Estimates, from a fitted model

Columns: ML-estimated band-gap energy [eV]; ML-estimated isotropic shear modulus [GPa]
In2 S2 Sn1 Te3 = 1.12 13.2
Br12 Cs4 Mn1 Sn3 = 2.17 8.9
V0.1Ga1.9O3 (C2/m) = 4.23 80
K3 Nb2 S11 Sb1 = 1.99 11.1
Ni3SmHO4 = 1.89 59
Na1 P1 S4 Sn1 = 2.52 11.6
F1 K3 Mo1 O4 = 4.66 14.1
Sr0.3Ca0.7O (Fm-3m) = 6.28 72
NbGa0.05Al0.95O4 (P2/c) = 4.46 96
K2Hg3Se4 = 1.86 11.3
Ba1 Mn3 O12 P4 (Im-3) = 5.02 38.1
Zn6S5Br2 = 2.90 21.9
CaMg1.9Sb2Zn0.1 = 1.17 28.0
TmBr3 (thulium tribromide) = 5.11 8.9
As0.95P0.05 = 0.70 23.8
AgBi(PO3)2 = 3.19 27.3